# Values estimated by a neural network for possibly hypothetical materials (not first-principles results)

When amorphous Si41Al32Sr27 oxynitride with 24% N is calculated with ML-DFT-r2SCAN (remark: a learned potential made the glass), the formation energy is -2.6 eV/atom.

We ran ML-DFT-r2SCAN on a-Ge<sub>0.6</sub>Y<sub>0.24</sub>Sr<sub>0.16</sub>O<sub>1.59</sub>N<sub>0.08</sub> (remark: a learned potential made the glass) and found that its formation energy is -2.6 eV/atom.

We ran ML-DFT-r2SCAN on amorphous Si43Ti42Al15 oxide (remark: a learned potential made the glass) and found that its formation energy is -3.0 eV/atom.

When a-Al<sub>2</sub>O<sub>3</sub>-La<sub>2</sub>O<sub>3</sub> (42 mol% La<sub>2</sub>O<sub>3</sub>, balance Al<sub>2</sub>O<sub>3</sub>) is calculated with ML-DFT-r2SCAN (remark: a learned potential made the glass), the formation energy is -3.4 eV/atom.

When a-Si<sub>0.58</sub>Al<sub>0.36</sub>Sr<sub>0.06</sub>O<sub>1.01</sub>N<sub>0.5</sub> is calculated with ML-DFT-r2SCAN (remark: a learned potential made the glass), the formation energy is -2.3 eV/atom.

When a-Se<sub>33</sub>Te<sub>28</sub>As<sub>25</sub>Si<sub>14</sub> is calculated with ML-r²SCAN+D3 (remark: a learned potential made the glass), the formation energy is -0.1 eV/atom.

We ran ML-DFT-r2SCAN on amorphous S63Mg37 oxide (remark: a learned potential made the glass) and found that its formation energy is -2.4 eV/atom.

We ran ML-r²SCAN+D3 on a-Ga<sub>33</sub>Ge<sub>29</sub>S<sub>24</sub>Sb<sub>8</sub>As<sub>6</sub> (remark: a learned potential made the glass) and found that its formation energy is -0.3 eV/atom.

We ran ML-r²SCAN+D3 on amorphous As24S76 (remark: a learned potential made the glass) and found that its formation energy is 0.0 eV/atom.

When a-Y<sub>2</sub>O<sub>3</sub>-Al<sub>2</sub>O<sub>3</sub> (42 mol% Al<sub>2</sub>O<sub>3</sub>, balance Y<sub>2</sub>O<sub>3</sub>) is calculated with ML-DFT-r2SCAN (remark: a learned potential made the glass), the formation energy is -3.5 eV/atom.

When a-Mg<sub>0.45</sub>Si<sub>0.39</sub>Sr<sub>0.16</sub>O<sub>0.7</sub>N<sub>0.46</sub> is calculated with ML-DFT-r2SCAN (remark: a learned potential made the glass), the formation energy is -2.2 eV/atom.

We ran ML-DFT-r2SCAN on amorphous Sb46Al41Sc13 oxynitride with 20% N (remark: a learned potential made the glass) and found that its formation energy is -2.1 eV/atom.